Estimated by a model fitted to DFT

According to surrogate r2SCAN+rVV10, YGe3(010) deposited on Ru2Si(001) has a work of separation (WoS) of 3.68 J m-2.
According to surrogate r2SCAN+rVV10, InN(11-20) deposited on NdSe2(100) has a work of separation (WoS) of 1.38 J m-2.
According to surrogate r2SCAN+rVV10, cubic CuI(110) deposited on LaYO3(110) has a work of separation (WoS) of 0.53 J m-2.
At the surrogate r2SCAN+rVV10 level, tetragonal PbTiO3(100) deposited on LaCuOS(102) shows a work of separation (WoS) of 1.48 J m-2.